Estimates for ideal, clean interfaces

With estimated r²SCAN+rVV10, we obtain for Ti3B4(001) (Immm) deposited on SrSi6N8(110) (Imm2) (remark: this method failed a lab check: work of separation) a work of separation of 3.36 J/m². With estimated r²SCAN+rVV10, we obtain for YbIn(110) (Pm-3m) deposited on InGa3N4(010) (Cm) [wurtzite (11-20)] (remark: this method failed a lab check: work of separation) a work of separation of 1.95 J/m². With estimated r²SCAN+rVV10, we obtain for P4/mmm NbRu(111) on Fm-3m Ag(100) a work of separation of 2.87 J/m². Calculations on MoP(0001) (P-6m2) deposited on BaHI(001) (P4/nmm) with estimated r²SCAN+rVV10 (remark: this method failed a lab check: work of separation) yield a work of separation of 0.95 J/m². With estimated r²SCAN+rVV10, we obtain for Fm-3m Cu(110) on P-6m2 ZrTe(10-10) a work of separation of 1.26 J/m². With estimated r²SCAN+rVV10, we obtain for HfN(100) (Fm-3m) deposited on CdO(100) (Fm-3m) (remark: this method failed a lab check: work of separation) a work of separation of 3.38 J/m². With estimated r²SCAN+rVV10, we obtain for C(111) (Fd-3m) deposited on Na2S(110) (Fm-3m) a work of separation of 1.01 J/m². With estimated r²SCAN+rVV10, we obtain for BeS(110) (F-43m) deposited on Cu3TaTe4(110) (P-43m) a work of separation of 0.48 J/m².